Machine-learning estimates, not calculations

Crystal  Space group  Case  Functional  Result
TiO2  P42/mnm  mobile interstitial F, q = +1, rutile  ML-predicted HSE06  migration energy 1.94 eV
Si3N4  -  Mn atom at an interstitial site [+1], β-phase  ML-estimated r2SCAN  migration barrier 0.19 eV
β-Ga2O3  -  Sc atom at an interstitial site [+1]  ML-estimated r2SCAN  migration barrier 1.01 eV
cuprite Cu2O  -  P(i) in charge state +3  ML-r2SCAN  activation energy for migration 1.03 eV